Output of a DFT surrogate for possibly hypothetical materials (not calculations).

ML-r2SCAN gives a (102)-oriented Ru<sub>5</sub>Al<sub>4</sub>Ge surface in P4/mmm a work function of 4.69 eV.
ML-r2SCAN gives TmOsC<sub>2</sub> in Pnma an unscreened plasma frequency of 2.90 eV.
ML-r2SCAN+rVV10 gives a (20-1)-oriented La<sub>3</sub>Pt<sub>4</sub>Al<sub>7</sub> surface in C2/m a surface formation energy of 1.44 J/m^2.
ML-r2SCAN gives Al<sub>5</sub>PdPt<sub>4</sub> in C2/m a modulus of elasticity in shear of 62 GPa.
ML-r2SCAN predicts that ordered Hg<sub>0.2</sub>Zn<sub>0.8</sub>S in P3m1 (temp. 300 K) has an isotopically pure lattice thermal conductivity of 4.9 W/m·K.
ML-r2SCAN gives crystalline CuTiY<sub>2</sub> deposited on amorphous HfO<sub>2</sub> (remark: a learned potential made the glass; this method failed a lab check) an effective work function of the metal on the dielectric of 3.39 eV.
ML-r2SCAN predicts that Hf<sub>4</sub>Co<sub>4</sub>Ge<sub>7</sub> in I4/mmm has an estimated E<sub>g</sub> of 0.00 eV.
ML-r2SCAN gives a (011)-oriented Bi<sub>3</sub>PS<sub>2</sub> surface in Immm a work function of 4.17 eV.
ML-r2SCAN gives Ca<sub>2</sub>Ir<sub>2</sub>Si<sub>2</sub>C in C2/m an intrinsic resistivity at 300 K of 36.7 micro-ohm cm.
ML-HSE06 + SOC gives the Zn<sub>0.625</sub>Cd<sub>0.375</sub>S<sub>0.125</sub>Se<sub>0.875</sub>/Hg<sub>x</sub>Zn<sub>1−x</sub>S (x = 0.125) heterojunction, coherently strained to (001)-oriented ZnSe (remark: this method failed a lab check) a valence band offset ΔE<sub>v</sub> (positive if lower in the second layer) of 0.39 eV.
ML-r2SCAN predicts that a (100)-oriented InCrS<sub>3</sub> surface in Pnma (from the bulk band edges) has an IP of 6.37 eV.
ML-r2SCAN+rVV10 with HSE06 band edges predicts that PbS(100) with a FeRh(100) overlayer (remark: this method failed a lab check) has an electron injection barrier of -0.09 eV.